Predictions of a model fitted to DFT for real and hypothetical materials.

Calculations on In0.375Ga0.625As0.375Sb0.625/Al0.125Ga0.875As0.25Sb0.75 on InP(001) with ML-HSE06+SOC (remark: this method failed a lab check) yield a barrier height for electrons going from In₀.₃₇₅Ga₀.₆₂₅As₀.₃₇₅Sb₀.₆₂₅ to Al₀.₁₂₅Ga₀.₈₇₅As₀.₂₅Sb₀.₇₅ of 0.36 eV. Calculations on amorphous W61Ta21Ir18 with ML-r2SCAN (remark: a learned potential made the glass) yield a mass density of 16.65 g/cc. Calculations on Li₂P₃ in C2/m with ML-r2SCAN yield an optical dielectric constant calculated with r2SCAN of 8.1. With ML-r2SCAN, we obtain for non-crystalline B₁₃Fe₇₇P₁₀ (remark: a learned potential made the glass) a mass density of 7.17 g/cc. Calculations on hexagonal Sc₅Ge₃(10-10) deposited on orthorhombic Sr₃As₄(110) with ML-r²SCAN+rVV10 (remark: this method failed a lab check) yield an ideal work of separation (W_sep) of 1.99 J/m^2. Calculations on Re₃Co on an a-SiO₂ substrate with ML-r2SCAN (remark: a learned potential made the glass) yield a work of adhesion Wad for rigid separation of 1.25 J/m^2. With ML-r²SCAN+rVV10 with HSE06 band edges, we obtain for a hexagonal C(0001) contact to rhombohedral MoS₂(0001) (remark: this method failed a lab check) a ΦBn of 0.43 eV. Calculations on AgBe₂GaTe₄ in I-42m with ML-r²SCAN+rVV10 yield a Tr(κL)/3 of the isotopically pure material at room temperature (BTE, r2SCAN functional) of 7.1 W/m·K.